Formula	Symmetry	Theory	Remark	Result
I4/mmm MoSi2(101) on Fm-3m KH(110), fit 4	-	ML-r²SCAN+rVV10 with HSE06 band edges	this method failed a lab check	electron Schottky barrier 1.19 eV
Ba3InN	P-1	ML-DFT (r2SCAN)	-	estimated band-gap energy 0.00 eV
Al4ZnAs4Te	P-43m	ML-DFT (r2SCAN)	-	ε∞ (r2SCAN) 8.4
NaZnH3	P21/c	ML-DFT (r2SCAN)	-	valence-band hole effective mass 1.42 mₑ